## Ca2CoAlO5 (P1, No. 1)
ML-HSE06 results
clamped-ion dielectric permittivity ε(∞): 4.20

## PbSnGeSe3 (P21/m, No. 11)
ML-r2SCAN and r2SCAN+rVV10 results
clamped-ion dielectric permittivity ε(∞): 16.6

## CaSc2VO6 (P1, No. 1)
ML-HSE06 results
clamped-ion dielectric permittivity ε(∞): 4.26

## Fr4PdSi2O7 (P-1, No. 2)
ML-r2SCAN results
high-frequency dielectric constant ε∞ (r2SCAN): 3.02

## SrSn3Sb2WO11 (C2, No. 5)
ML-r2SCAN results
clamped-ion dielectric permittivity ε(∞): 4.89

## BiSbTe3 (R3m, No. 160)
ML-r2SCAN results
high-frequency dielectric constant ε∞ (r2SCAN): 29.0

## NiWSiO6 (Pbcn)
ML-HSE06 results
clamped-ion dielectric permittivity ε(∞): 4.49

## AgBaAs (Imma, No. 74)
ML-HSE06 results
clamped-ion dielectric permittivity ε(∞): 11.0

## Tl2Mn3(P2O7)2 (P-1, No. 2)
ML-r2SCAN+U and HSE06 results
clamped-ion dielectric permittivity ε(∞): 2.98

## KYMgCdSe2S2 (R3m, No. 160)
ML-r2SCAN and r2SCAN+rVV10 results
clamped-ion dielectric permittivity ε(∞): 4.97

## CrPSe4 (C2/m, No. 12)
ML-r2SCAN+rVV10 and PBEsol+U results
clamped-ion dielectric permittivity ε(∞): 10.7

## MgAl2Se4 (P-42m, No. 111)
ML-r2SCAN results
high-frequency dielectric constant ε∞ (r2SCAN): 5.03